Values estimated by a neural network (not first-principles results)

Calculations on Ru₂GeB (P4/mmm, no. 123) with ML-DFT-r2SCAN yield a modulus of elasticity in shear of 106 GPa.
With ML-DFT-HSE06, we obtain for SrNiCuO3 (C2/m) a predicted electronic band gap of 2.93 eV.
With ML-DFT-r2SCAN, we obtain for the (010) surface of La₅Hf₆Ti₁₅In₄Ga (Pmmm, no. 47) a work function of 3.01 eV.
With ML-DFT-HSE06, we obtain for RbPbLaBr₆ (P3̄1c, no. 163) a predicted electronic band gap of 4.99 eV.
Calculations on ScPt₂Zn (Pmmn, no. 59) with ML-DFT-r2SCAN yield a predicted electronic band gap of 0.00 eV.
With ML-DFT-r2SCAN, we obtain for the (010) surface of TbWB₄ (Pbam, no. 55) a specific surface energy of 2.79 J m⁻².
With ML-DFT-r2SCAN, we obtain for La2SnSi2N2 (P21/m) an electron-phonon resistivity at 300 K of 41.9 micro-ohm cm.
Calculations on the (001) surface of LiPaSeS₂ (P2₁/m, no. 11) with ML-r²SCAN+rVV10 yield a specific surface energy of 0.31 J m⁻².
With ML-r²SCAN with hybrid band edges, we obtain for a-Ga₂Cd₂O₅ on a single-layer WSe₂ substrate (remark: a learned potential made the glass; this method failed a lab check) an electron barrier height of -0.83 eV.
With ML-DFT-r2SCAN, we obtain for Nb₂FeC (P2₁/c, no. 14) a bulk modulus K of 197 GPa.
With an ML model of the study of a defect (r²SCAN+rVV10, against HSE06's band edges, with one trapped carrier's self-interaction removed), we obtain for a copper-on-cadmium substitution (Cu_Cd) in ordered CdSe₀.₂₅S₀.₇₅ (Pmn2₁, no. 31) (remark: further charges may be stable) a defect formation energy for a midgap Fermi level, minimized over the allowed atomic chemical potentials of 0.61 eV.
Calculations on F-43m SiC(110) on Fm-3m MnSe(100) with ML-r²SCAN+rVV10 (remark: this method failed a lab check) yield an interfacial work of separation of 1.65 J m⁻².
With ML-DFT-r2SCAN, we obtain for amorphous barium magnesium oxide (Mg/(Ba+Mg) = 0.44) (remark: a learned potential made the glass) a static relative permittivity εr of 15.5.
With ML-HSE06 + SOC, we obtain for the junction between GaAs and In₀.₁₂₅Ga₀.₈₇₅As₀.₆₈₇₅Sb₀.₃₁₂₅, strained to In₀.₃₇₅Al₀.₆₂₅As (001) (remark: this method failed a lab check) a valence band offset of GaAs with respect to In₀.₁₂₅Ga₀.₈₇₅As₀.₆₈₇₅Sb₀.₃₁₂₅ of -0.21 eV.
Calculations on a neutral rhenium vacancy (V_Re) in LaReCdH₆ (F4̄3m, no. 216) (Re-rich) with ML-DFT-r2SCAN yield an E_f of 1.71 eV.
With ML-DFT-r2SCAN, we obtain for Ca and Cu on each other's sites in Ca₂Pd₃Cu (R3̄m, no. 166) (charge: 0) a site-exchange energy for two neighboring atoms of 1.90 eV.
Calculations on NaCeMnWO₆ (R3m, no. 160) with ML-r²SCAN+U yield a predicted electronic band gap of 1.44 eV.
With ML-r²SCAN with HSE06's shift, we obtain for amorphous Ge39As14Se47 (remark: a learned potential made the glass; this method failed a lab check) a predicted Tauc band gap of 1.01 eV.
With ML-DFT-r2SCAN, we obtain for Lu₄Tl₆Te₃O₁₄ (P3₁12, no. 151) a bulk modulus K of 47.3 GPa.
With ML-DFT-PBEsol, we obtain for the (111) surface of Au₃Ag (Pm3̄m, no. 221) a specific surface energy of 1.00 J m⁻².
Calculations on LaY₃P₄ (Cmmm, no. 65) with ML-DFT-r2SCAN yield a formation energy from the elements of -1.86 eV/atom.
With ML-DFT-r2SCAN, we obtain for Ag3PO4 (P-3m1) an isotope-pure κph at T = 300 K, averaged over directions (BTE, r2SCAN) of 0.92 W m⁻¹ K⁻¹.
Calculations on YP (100) (Fm3̄m)/V (110) (Im3̄m) with ML-r²SCAN+rVV10 (remark: this method failed a lab check) yield an interfacial work of separation of 2.70 J m⁻².
With ML-r²SCAN+rVV10, we obtain for the single-layer Sb₂Te₃/VSe₂ interface an unrelaxed separation energy per unit area of 0.29 J m⁻².